Properties predicted by machine learning for known or invented materials:

Compound, Symmetry, Functional, Remark, Result
monoclinic W36C19, "C2/m, monoclinic", ML-r2SCAN, -, B0 352 GPa
hexagonal TaCuAs2, "P6_3/mmc, hexagonal", ML-r2SCAN, -, modulus of rigidity 57 GPa
(010) orthorhombic EuLuCuS3 surface, "Cmcm, orthorhombic", ML-r2SCAN, -, valence band maximum below the vacuum level 2.4 eV
tetragonal CaRh2P4, "I4/mmm, tetragonal", ML-r2SCAN, -, intraband plasma frequency 4.0 eV
monoclinic NiMn(SO4)2, "C2/m, monoclinic", ML-r2SCAN+U, -, hole effective mass 5 mₑ
(10-12) hexagonal Ta5As6 surface, "P6_3/mcm, hexagonal", ML-PBEsol, -, specific surface energy 1.4 J m⁻²
"amorphous arsenic-tellurium-sulfur (8 at.% As, 75 at.% Te and 17 at.% S)", -, ML-r2SCAN+rVV10, a learned potential made the glass, E_form 0.1 eV atom⁻¹
orthorhombic carbon monoxide, "Pbca, orthorhombic", ML-r2SCANh, -, static dielectric constant ε0 3.6